{"formula": "Li5TaO5", "sg": "C2/m", "case": "F on O's site", "xc": "ML-r2SCAN with HSE06 band edges", "remark": "further charges may be stable", "(1+/0) defect level above the top of the valence band [eV]": 4.6}
{"formula": "CuSCN", "sg": "R3m", "case": "interstitial H", "xc": "ML-HSE06", "remark": "further charges may be stable", "(1+/0) defect level above the top of the valence band [eV]": 0.3}
{"formula": "In₅CuTe₈", "sg": "P4̄, #81", "case": "Te_In", "xc": "ML-r2SCAN+rVV10 with HSE06 band edges", "remark": "further charges may be stable", "(1+/0) defect level above the top of the valence band [eV]": 0.4}
{"formula": "NdPS", "sg": "Pnma, #62", "case": "Hᵢ", "xc": "ML-r2SCAN with HSE06 band edges", "remark": "further charges may be stable; 4f levels left out", "(1+/0) defect level above the top of the valence band [eV]": 0.8}
{"formula": "TbSrSi₇N₁₁", "sg": "Pbcm, #57", "case": "Siᵢ", "xc": "ML-HSE06", "remark": "further charges may be stable; 4f levels left out", "(1+/0) defect level above the top of the valence band [eV]": 3.3}
{"formula": "ZrZnN₂", "sg": "P3m1, #156", "case": "Nb_Zr", "xc": "ML-DD-RSH-CAM", "remark": "further charges may be stable", "(1+/0) defect level above the top of the valence band [eV]": 2.4}
{"formula": "ordered Mg₀.₇₅Zn₀.₂₅O", "sg": "P4/mmm, #123", "case": "Cl_O", "xc": "ML-r2SCAN with HSE06 band edges", "remark": "further charges may be stable", "(1+/0) defect level above the top of the valence band [eV]": 4.5}
{"formula": "Ba11As4Se5", "sg": "Cc", "case": "Se on Ba's site", "xc": "ML-HSE06", "remark": "further charges may be stable", "(1+/0) defect level above the top of the valence band [eV]": 0.3}